Surrogate-model predictions

formula	theory	remark	result
Mo-ended Mo3Si(001)–TiAl(101) interface	surrogate r²SCAN+rVV10	this method has passed no lab check, and failed one on pairs that react	separation work 3.6 J/m²
tetragonal BaTiO3(100) with a NbAu2(10-10) overlayer	surrogate r²SCAN+rVV10	this method failed a lab check: work of separation	ideal work of separation (W_sep) 3.3 J/m²
Pnma Ru4Si3(001) on Pna21 CdP2(100)	surrogate r²SCAN+rVV10	this method failed a lab check: work of separation	ideal work of separation (W_sep) 1.8 J/m²
Pm-3m SrHg(110) on Fd-3m Si(110)	surrogate r²SCAN+rVV10	this method failed a lab check: work of separation	ideal work of separation (W_sep) 2.2 J/m²
Cr(100) with a PdAs2(100) overlayer	surrogate r²SCAN+rVV10	-	ideal work of separation (W_sep) 3.1 J/m²
Ag2BaSnSe4(010) with a Pt3Te4(0001) overlayer	surrogate r²SCAN+rVV10	this method failed a lab check: work of separation	ideal work of separation (W_sep) 0.3 J/m²
ZrH2(101) with a Li(110) overlayer	surrogate r²SCAN+rVV10	-	ideal work of separation (W_sep) 1.4 J/m²
YScO3(100) with an Ir2Si(010) overlayer	surrogate r²SCAN+rVV10	this method failed a lab check: work of separation	ideal work of separation (W_sep) 1.8 J/m²
Co2MnAl(111) with a Ni3S2(10-11) overlayer	surrogate r²SCAN+rVV10	-	ideal work of separation (W_sep) 3.1 J/m²
I4/mmm VNi3(101) on P63/mmc NiSb(0001)	surrogate r²SCAN+rVV10	-	ideal work of separation (W_sep) 4.5 J/m²
Fm-3m Pd(111) on Pnma SrIn2O4(001)	surrogate r²SCAN+rVV10	this method failed a lab check: work of separation	ideal work of separation (W_sep) 1.6 J/m²
BaMoO4(001) with a MnSb(10-10) overlayer	surrogate r²SCAN+rVV10	this method failed a lab check: work of separation	ideal work of separation (W_sep) 0.4 J/m²
Fm-3m YH2(111) on Pnma PdSi(111)	surrogate r²SCAN+rVV10	-	ideal work of separation (W_sep) 2 J/m²
YPd3(111) with a Ti2O(10-10) overlayer	surrogate r²SCAN+rVV10	-	ideal work of separation (W_sep) 4.2 J/m²
PbBr2(100) with a MgPd(100) overlayer	surrogate r²SCAN+rVV10	this method failed a lab check: work of separation	ideal work of separation (W_sep) 0.8 J/m²
WS2(0001) with an YB12(111) overlayer	surrogate r²SCAN+rVV10	this method failed a lab check: work of separation	ideal work of separation (W_sep) 0.5 J/m²